{"formula": "aluminum gold germanide (Al2Au7Ge2)", "sg": "Immm", "xc": "ML-DFT-r2SCAN", "interband imaginary permittivity ε″ at 0.75 eV": 82}
{"formula": "BaTa2In6Pb intermetallic", "sg": "Immm", "xc": "ML-DFT-r2SCAN", "interband imaginary permittivity ε″ at 0.75 eV": 40.1}